Please note that all values here are machine-learned estimates of the indicated method's results, not actual calculations or measurements. Some random noise has been added.

Note on the 1NN complex of a single vanadium atom replacing Si with a vacant Ge site in SiGe, ordered as zinc blende (the real alloy is random): defect-pair binding energy (all species neutral, positive for attraction) with surrogate HSE06 is 2.43 eV.
We consider the defect in Si (Fd-3m) made by adding Li at an interstitial site to a complex of one vacancy and three Se on adjoining lattice sites, for which the surrogate HSE06 incremental binding energy (separate cluster and interstitial minus the combined complex, all neutral) is about 1.61 eV.
This section concerns an interstitial H atom added to a monovacancy with two N substituted in its first shell in Si (remark: all defects neutral), whose interstitial trapping energy in surrogate HSE06 is 2.52 eV.
This section concerns a vacant site bordered by two As in substitutional positions in Si, whose total binding energy (energy released on assembling the neutral cluster from isolated neutral defects) in surrogate HSE06 is 3.8 eV.
The entry for Pt substituting for Si directly beside the Nb_Si substitutional defect in silicon records the surrogate HSE06 neutral-state binding energy as 2.3 eV.
Turning to silicon containing an extra Cr atom between lattice sites and substitutional Sc on the Si site as nearest neighbours (remark: all defects neutral), the surrogate HSE06 pairwise binding energy amounts to 2.1 eV.
This section concerns a cluster of three Bi and one N substituted next to a vacancy in germanium, whose overall cluster binding energy (all species neutral, positive when more stable than the fully separated parts) in surrogate HSE06 is 6.3 eV.
[surrogate HSE06] The neutral complex binding energy for the nearest-neighbour configuration of the Zn-on-Ge substitution and Sr occupying one Si site in SiGe, ordered as zinc blende (the real alloy is random) is 1.8 eV.
Surrogate HSE06 predicts the trap binding energy (last interstitial only, all species neutral, positive if trapped) for silicon containing the Nb interstitial attached to the vacancy-centred InV cluster to be 2.4 eV.
In surrogate HSE06, the binding energy (energy released when two neutral defects form a neutral pair) associated with the Se_Ge substitutional defect and Al at a site normally held by Si side by side in SiGe (F-43m) is 2.3 eV.
Property: total neutral-cluster binding energy; system: a cluster of three P and one Al substituted next to a vacancy in silicon; surrogate HSE06 value: about 6.3 eV.
For a single Fe interstitial trapped by a dopant-vacancy complex of composition N3V in germanium, surrogate HSE06 gives the interstitial detachment energy (cost of moving the added interstitial far from the cluster, all species neutral) as about 1.6 eV.
The entry for the complex formed when the Zn interstitial joins a vacant site bordered by four Te in substitutional positions in Ge (Fd-3m) records the surrogate HSE06 attachment energy (one extra neutral interstitial joining a neutral cluster, positive if bound) as 0.96 eV.
The surrogate HSE06 prediction for the trap binding energy (last interstitial only, all species neutral, positive if trapped) of a complex of one vacancy and three Mg on adjoining lattice sites in germanium after capturing the Zr_i defect is 2.8 eV.
The predicted binding energy (neutral pair relative to its separate neutral parts, positive if bound) for a substitutional F atom adjacent to a single S interstitial in Ge, using surrogate HSE06, is 3.1 eV.
Here the defect-defect binding energy for SiGe containing the Sb_Si substitutional defect and one Au atom in place of a host Ge atom as nearest neighbours (remark: all defects neutral) is given by surrogate HSE06 as 0.59 eV.
In this work, the defect-pair binding energy for a complex of the Hf_i defect and the Mn_i defect at nearest-neighbour separation in germanium (remark: all defects neutral) at the surrogate HSE06 level is 2.0 eV.
